Approximate values: calculated results with some random noise added.

Within the approximate HSE06 hybrid DFT approximation, the binding energy (isolated defects minus complex) for neutral defects for a nitrogen monovacancy complexed with silicon incorporated on the boron sublattice in hexagonal BN (remark: Si_B–v_N(0) has rearranged away from the named sites) takes the value 4.05 eV.
At the approximate r2SCAN+rVV10 level, the unrelaxed work of adhesion for monolayer InSe on WSi2(110) (remark: the sheet didn't stay whole) is about 1.15 J m⁻².
According to approximate HSE06 hybrid DFT, the migration barrier for 3D diffusion for Au migration by the interstitial mechanism in GaP (F-43m, zinc-blende, charge +1) equals about 0.39 eV.
For a system consisting of the InAs1−xPx (x = 0.25)/InAs heterojunction grown on InAs(001), the approximate HSE06 with spin–orbit coupling hole barrier from InAs0.75P0.25 into InAs is about -0.05 eV.
What does approximate r2SCAN meta-GGA give for the migration barrier for 3D diffusion of zirconium interstitial migration in rock-salt MgO (Fm-3m, q = +4) (remark: 1 of the search's elastic bands or relaxations gave no result, which could hide a lower path; r2SCAN's barrier changed by -0.43 eV from the smaller supercell to the larger, so it may not be converged in the cell's size)? 4.66 eV.
System: substitutional Ga on Ge or Si sites at the Si/Si0.75Ge0.25(001) heterointerface (0.83×10¹⁴ per cm²) (remark: the alloy is an ordered stand-in); functional: approximate r2SCAN meta-GGA; interface segregation energy E_seg with respect to bulk Si: about -0.1 eV.
For Co migration by the vacancy mechanism in TiC (Fm-3m, rock-salt, on Ti's site, paired with a vacancy of Ti) (remark: The search reached its limit of time before it had tried every likely hop, so a lower path is likelier than usual; The C atoms round a vacancy of Ti can bond to each other in many ways, of which a search meets only some), approximate r2SCAN meta-GGA gives the highest transition state energy for dopant hopping as about 6.10 eV.
Our approximate r2SCAN meta-GGA estimate of the vacancy–solute binding energy (positive values indicate attraction) for Au migration by the vacancy mechanism in Ni (Fm-3m, fcc, on Ni's site, paired with a vacancy of Ni) is 0.33 eV.
